Surrogate-model predictions

baddeleyite-type HfO2, C_i-Be_Hf pair | surrogate HSE06 hybrid DFT (remark: shallow levels aren't counted) | transition level below conduction band (-1/-2) 1.66 eV
4H-SiC, Pd_C-Be_C pair | ML-predicted HSE06 hybrid DFT | binding energy (positive if they attract) (between neutral defects) 2.38 eV